| Formula | Symmetry | Case | Functional | Remark | Result |
|---|---|---|---|---|---|
| In0.3125Al0.6875Sb/In0.3125Ga0.6875Sb on In0.625Al0.375Sb(001) | - | - | ML-HSE06 + spin-orbit coupling | this method failed a lab check | VBO (In0.3125Al0.6875Sb relative to In0.3125Ga0.6875Sb) -0.34 eV |
| tetragonal GaAl2As3(100) surface | I-4m2 | from the bulk band edges | ML-r²SCAN+rVV10 | - | ionization energy 5.49 eV |
| tetragonal ZnBe3O4 | I-42m | - | ML-G0W0 with spin-orbit coupling | - | predicted energy band gap 7.45 eV |
| KPF6 | Fm-3m | - | ML-r2SCAN | - | hole mass 14.3 m_e |
| orthorhombic Sm6Mn2Nb9Si4Sb12 | Pnma | - | ML-r2SCAN | - | B0 104 GPa |
| Bi3Te2Pd3Se6 | Cm | - | ML-r2SCAN | - | predicted energy band gap 0.00 eV |
| Au(111) on LaAlO3(11−20) (rhombohedral perovskite structure) | - | - | ML-r²SCAN+rVV10 | this method failed a lab check | W_sep 0.83 J/m² |
| ScSiCN | P63mc | (10-10) surface, from the bulk band edges | ML-r2SCAN | - | ionization energy 4.52 eV |
| orthorhombic Mg3Pt5 | Cmmm | - | ML-r2SCAN | - | formation energy from the elements -0.75 eV/atom |
| junction between β-Al1.25Ga0.75O3 and β-Al1.5In0.5O3 on β-Al0.5Ga1.5O3(−201) | - | - | an ML model of a dielectric-dependent hybrid + spin-orbit coupling | this method failed a lab check | VBO (β-Al1.25Ga0.75O3 relative to β-Al1.5In0.5O3) -0.29 eV |
| hexagonal InNi3AuSe2O4 | P63/mmc | - | ML-r²SCAN+U | - | predicted energy band gap 0.00 eV |
| triclinic RbMg15InS2O17 | P-1 | - | ML-r2SCAN | - | electron band mass 0.72 m_e |
| film of tetragonal Sr3SiO5(101) on rhombohedral RbLuS2(0001) | - | - | ML-r²SCAN+rVV10 | this method failed a lab check | W_sep 0.61 J/m² |
| a-Zn0.4Ta0.39Hf0.16In0.05O1.77 | - | - | ML-r²SCAN+rVV10 | a learned potential made the glass | formation energy -2.69 eV/atom |
| rhombohedral Y2Se2S | R-3m | - | ML-r²SCAN and r²SCAN+rVV10 | - | static dielectric constant 14.3 |
| ZrTe3 in bilayer form | - | - | ML-r²SCAN+rVV10 | this method failed a lab check | work of separation W_sep 0.376 J/m² |
| rhombohedral LiVF6(01-1) surface | R-3 | - | ML-r²SCAN+U | - | ionization energy 10.27 eV |
| NiPdPtAu | P4mm | - | ML-r2SCAN | - | predicted energy band gap 0.00 eV |
| SrTl deposited on a-ZrO2, with 7 O/nm² at the interface | - | - | ML-r2SCAN | a learned potential made the glass; this method failed a lab check | effective work function 3.93 eV |
| rhombohedral Ba6SrZr(BO3)6 | R-3 | Pd_Sr | ML-r²SCAN with HSE06 band edges | further charges may be stable | acceptor level (0/1−) above Ev 3.75 eV |
| cubic LiCl(100)/cubic SiC2N4(100) interface | - | - | ML-r²SCAN+rVV10 with HSE06 band edges | - | VBO (LiCl relative to SiC2N4) -0.80 eV |
| monoclinic Rb4Sc3Al3Te10 | P21 | - | ML-r²SCAN+rVV10 | - | formation energy from the elements -1.15 eV/atom |
| tetragonal K2GeBr6(001) surface | P4/mnc | - | ML-r²SCAN+rVV10 | - | specific surface energy 0.18 J/m² |
| a-In0.53Zn0.29Ga0.13Sn0.05O1.38 | - | - | ML-r²SCAN+rVV10 | a learned potential made the glass | tensile modulus 106 GPa |